Surrogate-model predictions

Within ML-estimated r2SCAN+rVV10, an I-42m Cu2ZnSiTe4 (001)/Pbcn Rh2S3 (100) junction is found to have a work of separation of 0.98 J/m².
Within ML-estimated r2SCAN+rVV10, a P21/m HfTe3 (001)/P63/mcm Mn5Ge3 (10-10) junction is found to have a work of separation of 0.97 J/m².
Within ML-estimated r2SCAN+rVV10, a P63/mmc Ta2AlC (0001)/Pm-3m TbHg (111) junction is found to have a work of separation of 3.33 J/m².
Within ML-estimated r2SCAN+rVV10, a P-43m Cu3NbSe4 (100)/C2/m Al2O3 (100) junction is found to have a work of separation of 0.56 J/m².
Within ML-estimated r2SCAN+rVV10, a Cmcm Sr3Sn2O7 (100)/R-3m Ba2NF (10-14) junction is found to have a work of separation of 1.32 J/m².
Within ML-estimated r2SCAN+rVV10, a P4/nmm BiOI (001)/I-42d ZnSnSb2 (100) junction is found to have a work of separation of 0.15 J/m².
Within ML-estimated r2SCAN+rVV10, a P213 RhSi (110)/R-3m CuInO2 (01-12) junction (remark: this method failed a lab check: work of separation) is found to have a work of separation of 1.46 J/m².
Within ML-estimated r2SCAN+rVV10, Fm-3m Ni(111) on Fdd2 Ag2O3(010) (remark: this method failed a lab check: work of separation) is found to have a work of separation of 4.85 J/m².
a Pca21 ZrO2 (110)/Ama2 Sr2GeSe4 (010) junction was studied in ML-estimated r2SCAN+rVV10, where its work of separation equals 0.92 J/m².
Within ML-estimated r2SCAN+rVV10, a Pnma Ni3B (010)/I-42d CuAlSe2 (110) junction (remark: this method failed a lab check: work of separation) is found to have a work of separation of 2.38 J/m².
a Fm-3m Co (111)/P212121 BaGeO3 (001) junction was studied in ML-estimated r2SCAN+rVV10 (remark: this method failed a lab check: work of separation), where its work of separation equals 0.72 J/m².
Within ML-estimated r2SCAN+rVV10, a R32 Ni3Se2 (01-12)/Fm-3m ErAs (100) junction is found to have a work of separation of 0.88 J/m².